magnesium orthosilicate in #62, magnesium vacancy (v_{Mg}) diffusion, ion charge: 2, path: the easiest by ML-r2SCAN+U on a learned potential's paths => E_mig 0.83 eV